A fitted model's guesses for real and hypothetical materials.

When tetragonal Mn₃Pt (P4̄m2, no. 115) is calculated with ML-r2SCAN, the orientation-averaged linear expansion coefficient α(300 K) is 12.9 ppm/°C.
When the point defect V_O in orthorhombic Al₆Mg₂O₁₁ (Pnnm, no. 58) is calculated with ML-DD-RSH-CAM (remark: further charges may be stable), the (0/+1) CTL above the VBM is 5.40 eV.
When cubic FNaO₇Sr₇ (P2₁3, no. 198) is calculated with ML-r2SCAN (remark: without LO-TO splitting), the highest Γ-point phonon frequency is 445 1/cm.
When the (102) surface of MgMnPt6 (P4/mmm) is calculated with ML-r2SCAN, the specific surface energy is 1.91 J/m².
We ran ML-r2SCAN on a-W₀.₄₃Ge₀.₃₂As₀.₂₅ (remark: a learned potential made the glass) and found that its static relative permittivity is 18.9.
When MoSi₂N₄ monolayer supported on Os (0001) is calculated with ML-r²SCAN+rVV10, the unrelaxed interfacial cleavage energy is 0.45 J/m².
We ran ML-PBEsol on V5Ni6 (Cmmm) and found that its resistivity ρ at 300 K is 51 μΩ-cm.
We ran ML-r²SCAN+rVV10 on a-Ta₀.₄₇Nb₀.₃₃Si₀.₁₅La₀.₀₅O₂.₃₈ (remark: a learned potential made the glass) and found that its formation energy per atom is -2.99 eV atom⁻¹.
We ran ML-r²SCAN+rVV10 with HSE06 band edges on the point defect Fe_In in tetragonal AlIn₂Sb₃ (I4̄m2, no. 119) (remark: further charges may be stable) and found that its acceptor ionization energy (-1/0) is 0.34 eV.
When Zr on Y's site in YTaO4 (C2/c) is calculated with ML-r²SCAN with HSE06 band edges (remark: further charges may be stable), the (0/+1) CTL above the VBM is 4.84 eV.
We ran ML-r²SCAN+rVV10 with HSE06 band edges on the C15 YPt₂ (100)/cubic SrF₂ (111) contact (remark: this method failed a lab check) and found that its n-type SBH is 2.30 eV.
We ran ML-r²SCAN+D3 on amorphous As30Ge11Sb12S40Te7 (remark: a learned potential made the glass) and found that its formation energy per atom is -0.08 eV atom⁻¹.